Estimated by a model fitted to DFT

{"compound": "film of Pm-3m ThRh3(111) on P63/mmc Hf(0001)", "method": "surrogate r²SCAN+rVV10", "ideal work of separation [J/m²]": 4.6}
{"compound": "film of Pnma GeSe(100) on P63mc InN(10-10)", "method": "surrogate r²SCAN+rVV10", "ideal work of separation [J/m²]": 1.3}
{"compound": "P63/mmc Dy(0001) on I41/a BaMoO4(101)", "method": "surrogate r²SCAN+rVV10", "remark": "this method failed a lab check: work of separation", "ideal work of separation [J/m²]": 1.6}
{"compound": "Ca(001) in contact with C49-structured ZrSi2(001)", "method": "surrogate r²SCAN+rVV10", "remark": "this method has passed no lab check, and failed one on pairs that react", "ideal work of separation [J/m²]": 1.6}
{"compound": "film of Fm-3m Li2Te(111) on P63/mmc LiO(10-10)", "method": "surrogate r²SCAN+rVV10", "ideal work of separation [J/m²]": 0.5}
{"compound": "film of Cmcm TaB(001) on P42/mnm TiO2(110)", "method": "surrogate r²SCAN+rVV10", "remark": "this method failed a lab check: work of separation", "ideal work of separation [J/m²]": 2}
{"compound": "film of P63/mmc Ti2GaN(0001) on C2/m Ga2O3(100)", "method": "surrogate r²SCAN+rVV10", "remark": "this method failed a lab check: work of separation", "ideal work of separation [J/m²]": 2.6}
{"compound": "P63/mmc Tc(10-11) on P-31c Ti6O(0001)", "method": "surrogate r²SCAN+rVV10", "ideal work of separation [J/m²]": 5.8}
{"compound": "Fm-3m SrF2(110) on Fm-3m AgCl(100)", "method": "surrogate r²SCAN+rVV10", "ideal work of separation [J/m²]": 0.6}
{"compound": "film of P-6m2 MoP(0001) on P6/mmm YCu5(0001)", "method": "surrogate r²SCAN+rVV10", "ideal work of separation [J/m²]": 3.8}
{"compound": "film of Im-3m W(110) on C2/m Pt3Si(10-1)", "method": "surrogate r²SCAN+rVV10", "ideal work of separation [J/m²]": 4.5}
{"compound": "C2/c SnNb2O6(100) on I-42d AgAlTe2(101)", "method": "surrogate r²SCAN+rVV10", "ideal work of separation [J/m²]": 0.5}